Estimates for ideal, clean interfaces

Crystal  Theory  Remark  Work of separation W_sep [J m-2]
P21/m Ta2Se3(10-1) on Pnma Ca2SiO4(100)  ML-predicted r2SCAN+rVV10  this method failed a lab check: work of separation  0.46
tetragonal HfH2 (101)/tetragonal TiAl (101) interface  ML-predicted r2SCAN+rVV10  -  2.97
rhombohedral NdAlO3 (10-14)/cubic ZnS (110) interface  ML-predicted r2SCAN+rVV10  -  0.89
P63/mmc Sr(10-10) on P6/mmm NbAu2(10-10)  ML-predicted r2SCAN+rVV10  -  2.66
tetragonal Mo2B (101)/hexagonal La (0001) interface  ML-predicted r2SCAN+rVV10  -  3.29
rhombohedral Pt3Te4 (0001)/face-centered cubic Pt (111) interface  ML-predicted r2SCAN+rVV10  -  1.98
P6/mmm LaZn5(10-10) on Pnma LaAsTe(001)  ML-predicted r2SCAN+rVV10  this method failed a lab check: work of separation  1.5
NiAs-type RhTe (10-10)/hexagonal Ta4AlC3 (0001) interface  ML-predicted r2SCAN+rVV10  -  3.24
full-Heusler Co2FeAl (110)/tetragonal AuI (001) interface  ML-predicted r2SCAN+rVV10  this method failed a lab check: work of separation  0.85
cubic Rb2PbCl6 (110)/rhombohedral Ba3W2O9 (01-12) interface  ML-predicted r2SCAN+rVV10  -  0.23
γ-Ni (111)/cubic HoTl (111) interface  ML-predicted r2SCAN+rVV10  -  2.93
body-centered cubic W (100)/hexagonal Zr (0001) interface  ML-predicted r2SCAN+rVV10  -  5.35